Estimates for ideal, clean interfaces

Within estimated r2SCAN+rVV10, Fm-3m Au(110) on P63/mmc LaSeF(10-10) (remark: this method failed a lab check: work of separation) is found to have a work of separation of 0.6 J/m².
P6222 TaGe2(10-11) on I4/mcm CuAl2(110) was studied in estimated r2SCAN+rVV10, where its work of separation equals 2.5 J/m².
Within estimated r2SCAN+rVV10, the fcc nickel(110)/cubic LaRh<sub>2</sub>(100) interface is found to have a work of separation of 3.3 J/m².
Within estimated r2SCAN+rVV10, the tetragonal CuAu(001)/cubic titanium nitride (100) interface is found to have a work of separation of 2.7 J/m².
Pm-3m TiTc(110) on Fd-3m YPt2(110) was studied in estimated r2SCAN+rVV10, where its work of separation equals 4 J/m².
P42/mnm SnO2(100) on R-3m RbHoSe2(10-14) was studied in estimated r2SCAN+rVV10, where its work of separation equals 0.7 J/m².
Within estimated r2SCAN+rVV10, the β′-NbRu(110)/cubic ScPd<sub>3</sub>(100) interface is found to have a work of separation of 4.1 J/m².
the cubic yttrium dodecaboride (111)/bcc tungsten(111) interface was studied in estimated r2SCAN+rVV10, where its work of separation equals 5.4 J/m².
Within estimated r2SCAN+rVV10, the rhombohedral sodium yttrium sulfide (0001)/cubic potassium hexachloroplatinate (110) interface is found to have a work of separation of 0.4 J/m².
Within estimated r2SCAN+rVV10, the hexagonal YCu<sub>5</sub>(10-10)/rocksaline MgMoN<sub>2</sub>(0001) interface (remark: this method failed a lab check: work of separation) is found to have a work of separation of 2.4 J/m².
Within estimated r2SCAN+rVV10, magnesium(0001)/aluminium diboride-type magnesium diboride (10−11) (remark: this method has passed no lab check, and failed one on pairs that react) is found to have a work of separation of 1.8 J/m².
I4/mmm Pt2Si(112) on P4/nmm PrOCl(001) was studied in estimated r2SCAN+rVV10 (remark: this method failed a lab check: work of separation), where its work of separation equals 0.4 J/m².
Within estimated r2SCAN+rVV10, the B2 YAg(100)/monoclinic Ti<sub>8</sub>Se<sub>3</sub>(001) interface is found to have a work of separation of 2.5 J/m².
Within estimated r2SCAN+rVV10, the cubic LaRh<sub>2</sub>(111)/fcc silver(100) interface is found to have a work of separation of 2.1 J/m².
the CrB-type tantalum monoboride (010)/tetragonal krypton difluoride (101) interface was studied in estimated r2SCAN+rVV10 (remark: this method failed a lab check: work of separation), where its work of separation equals 6.3 J/m².
the hexagonal cadmium(0001)/cubic strontium fluoride (111) interface was studied in estimated r2SCAN+rVV10 (remark: this method failed a lab check: work of separation), where its work of separation equals 0.3 J/m².
the hexagonal rhenium(10-11)/trigonal tantalum hemicarbide (0001) interface was studied in estimated r2SCAN+rVV10, where its work of separation equals 6.4 J/m².
Within estimated r2SCAN+rVV10, P4/mmm FePt(001) on P63/mmc PtSn(10-11) is found to have a work of separation of 3.2 J/m².
Within estimated r2SCAN+rVV10, palladium(001)/thortveitite-type yttrium disilicate (110) (remark: this method failed a lab check: a work of adhesion's change between two substrates) is found to have a work of separation of 1.2 J/m².
Within estimated r2SCAN+rVV10, the spinel magnesium orthogermanate (111)/wurtz-stannite copper zinc silicon sulfide (110) interface is found to have a work of separation of 1.4 J/m².
the antifluorite diiridium phosphide (110)/cubic titanium carbide (100) interface was studied in estimated r2SCAN+rVV10, where its work of separation equals 3.2 J/m².
Immm V3B4(001) on R-3m SrNiF6(11-20) was studied in estimated r2SCAN+rVV10 (remark: this method failed a lab check: work of separation), where its work of separation equals 4.7 J/m².
Within estimated r2SCAN+rVV10, the anti-ThCr2Si2-type Gd<sub>2</sub>BiO<sub>2</sub>(103)/bcc lithium(110) interface is found to have a work of separation of 1.2 J/m².
Fm-3m PaAs(100) on Pnma SrSnO3(010) was studied in estimated r2SCAN+rVV10 (remark: this method failed a lab check: work of separation), where its work of separation equals 3 J/m².
Fm-3m Mg2Sn(110) on P-3m1 Ba3MgNb2O9(11-20) was studied in estimated r2SCAN+rVV10, where its work of separation equals 1 J/m².
Fm-3m Cu(111) on P-3m1 MgAl2C2(0001) was studied in estimated r2SCAN+rVV10 (remark: this method failed a lab check: work of separation), where its work of separation equals 2 J/m².
Within estimated r2SCAN+rVV10, the hexagonal nickel antimonide (0001)/tetragonal MnIr(112) interface is found to have a work of separation of 3.7 J/m².
Within estimated r2SCAN+rVV10, gallium(010)/scheelite-type calcium molybdate (112) (remark: this method failed a lab check: a work of adhesion's change between two substrates) is found to have a work of separation of 0.6 J/m².
Within estimated r2SCAN+rVV10, P4/mmm CoPt(101) on Pnma HfSi(110) is found to have a work of separation of 3.5 J/m².
Within estimated r2SCAN+rVV10, the tetragonal titanium aluminide (001)/cubic ScPt(110) interface is found to have a work of separation of 3.7 J/m².
P6222 NbSi2(0001) on F-43m InSb(111)A was studied in estimated r2SCAN+rVV10 (remark: this method failed a lab check: work of separation), where its work of separation equals 1.6 J/m².
nickel(001)/C40-type tantalum disilicide (0001) was studied in estimated r2SCAN+rVV10 (remark: this method has passed no lab check, and failed one on pairs that react), where its work of separation equals 5.1 J/m².